Please note that all values here are machine-learned estimates of the indicated method's results, not actual calculations or measurements. Some random noise has been added.

For Co on the Ga site adjacent to Ni on the Ga site (CoGa–NiGa) in CuAu-type In₀.₅Ga₀.₅As (ordered alloy), we find the estimated hybrid DFT (HSE06) Eb (positive = bound) for neutral pair from neutral constituents to be about 0.52 eV.
The estimated hybrid DFT (HSE06) number for the pair binding energy (neutral defects, > 0 is attractive) of a vacancy–Al defect pair (V$_{O}$–Al$_{i}$) in ceria (CeO$_2$) (Fm$\bar{3}$m) is 1.8 eV.
Estimated hybrid DFT (HSE06) predicts the Eb (energy released on pairing) for neutral pair from neutral constituents for Sb on Al's site next to Si on O's site in rhombohedral LaAlO3 (R-3c) to be 3.88 eV.
Result for the nearest-neighbour configuration of an adsorbed vanadium atom and antimony at a site normally held by W in ML WS2, estimated hybrid DFT (HSE06) level, neutral-pair binding energy (positive when the pair is more stable than its separate neutral parts): 3.8 eV.
What does estimated hybrid DFT (HSE06) give for the binding energy of the complex (positive if bound) for neutral defects of Ag on Si's site next to Cl on O's site in Si2N2O (Cmc21)? 6.1 eV.
Using estimated hybrid DFT (HSE06), we find that the pairing energy for neutral defects (positive if bound) for a chlorine–silicon defect pair (Cl_i–Si_O) in rhombohedral lanthanum aluminate is 4.8 eV.
Modelling Cl on O's site next to Te on O's site in cubic Sc2O3 (Ia-3) with estimated hybrid DFT (HSE06), one finds that the binding energy (positive if they attract) (between neutral defects) is -0.1 eV.
The estimated hybrid DFT (HSE06) E_b (> 0 is attractive) for neutral pair from neutral constituents for a complex of silver incorporated on the indium sublattice and bromine incorporated on the oxygen sublattice in bixbyite In2O3 (Ia-3, no. 206) is about 2.81 eV.
Going by estimated hybrid DFT (HSE06), the binding energy of the complex (neutral defects, energy released on pairing) for a chlorine atom occupying an oxygen lattice site adjacent to the niobium interstitial (Cl$_{O}$–Nb$_{i}$) in rutile stannic oxide (P4$_{2}$/mnm, #136) should be about -0.74 eV.
The estimated hybrid DFT (HSE06) data give the pairing energy (neutral pair from neutral constituents, positive if bound) for a vacancy of Si next to As on Si's site in ZrSiO4 (I41/amd) as 4.93 eV.
Evaluating the pairing energy (neutral defects, positive if bound) for Na on Hf's site next to interstitial Hf in HfZrO4 (Pc, an ordered alloy) with estimated hybrid DFT (HSE06) gives 9.7 eV.
If estimated hybrid DFT (HSE06) is used for phosphorus on the S sublattice in the first coordination shell of an adsorbed sulfur atom in ML MoS2, the resulting pair binding energy (neutral charge states, negative if unbound) is about 1.97 eV.
Q: What is the estimated hybrid DFT (HSE06) association energy (neutral pair from neutral constituents, positive = bound) for an interstitial Mn atom neighboring a substitutional Bi impurity at the B site (Mn_i–Bi_B) in cubic BAs (F-43m)? A: about 0.4 eV.
For the complex binding energy for neutral pair from neutral constituents (positive if bound) of Y on Ga's site next to Zn on Ga's site in β-Ga2O3 (C2/m), estimated hybrid DFT (HSE06) yields 1.0 eV.
For a Bi$_{B}$-Pd$_{B}$ pair in zinc-blende boron nitride, we find the estimated hybrid DFT (HSE06) association energy (positive means attraction) for neutral pair from neutral constituents to be 1.24 eV.
Method: estimated hybrid DFT (HSE06); property: binding energy (separated minus paired, all defects neutral); structure: one platinum atom adsorbed on the sheet directly beside an added hafnium atom on top of the layer in ML MoS2; value: 2.33 eV.
The estimated hybrid DFT (HSE06) value of the binding energy (positive if they attract) (between neutral defects) for As on O's site next to interstitial Cu in theta-Al2O3 (C2/m) is 3.05 eV.
